Estimates, from a fitted model

For each compound: ML-estimated bulk modulus [gigapascals]; ML-estimated average volume per atom [Å³]; ML-estimated point of fusion [K]; ML-estimated formation energy [eV/atom]; ML-estimated heat conductivity [W/(cm K)]
K0.1Cs0.9Br is 15.6, 40.4, 872, -2.1, 0.0066
KScTe2 is 31.9, 32.0, 1449, -1.4, 0.019
Ce0.12Lu0.88VO4 is 142, 13.15, 2033, -3.1, 0.067
YFe4In12 is 79, 20.5, 1056, -0.11, 0.10
Cd1.9Ca0.1Os2O7 is 187, 12.03, 1574, -1.3, 0.039
In0.8Sn0.2 is 41.7, 26.4, 391, -0.04, 0.49
Sc2AsRh5B2 is 222, 13.23, 1987, -0.9, 0.16
Tm4CdS7 is 76, 23.6, 1808, -2.0, 0.022
Ag3Te2Pt is 66, 21.9, 1036, -0.17, 0.0034
Ca5As3H0.025Br0.35O12.65 is 85, 13.89, 1740, -2.6, 0.025
Nb0.94Ta0.06 is 173, 18.06, 2634, -0.04, 0.41
LaB2Rh2Sn is 152, 15.70, 1730, -0.67, 0.13
Sc3InBi2O9 is 134, 13.08, 1732, -2.6, 0.016
Al2Si0.4Ge0.6O5 is 169, 10.51, 1921, -3.1, 0.064
RhN2 (rhodium pernitride) is 306, 8.89, 1531, 0.20, 0.77
MnSbAg is 53, 21.4, 1020, -0.08, 0.017
Ti0.69Al0.31 is 111, 16.69, 1753, -0.29, 0.10
Sr(AlH4)2 is 28.2, 11.57, 729, -0.24, 0.040
Al3P2Br15 is 7.8, 34.0, 336, -1.0, 0.0075
Ce3Si (Pm-3n) is 38.7, 27.6, 1291, -0.49, 0.040
Sr2O3 is 87, 15.43, 1742, -2.5, 0.028
Ni2.28Co0.76Ge0.88Ta0.08 is 195, 11.55, 1313, -0.26, 0.042
Tm2Ru2O7 is 200, 11.65, 2033, -2.5, 0.036
Mn2GaPO7 is 95, 11.65, 1458, -2.3, 0.028
Ta3Ti is 165, 17.92, 2419, -0.04, 0.19
Nb3S7 is 49.3, 19.82, 1431, -1.1, 0.044
Cr2Pd3 is 161, 14.43, 1670, -0.11, 0.29
K3CoO3 is 37.9, 18.92, 1056, -1.5, 0.016
Zr2O3 (zirconium sesquioxide) is 182, 12.23, 2273, -3.4, 0.09
SrZn3Ti4O12 is 193, 10.61, 1741, -2.9, 0.026
NiP8 is 73, 17.07, 956, -0.20, 0.057
Na3V0.9P0.1S4 is 25.5, 22.2, 956, -1.2, 0.011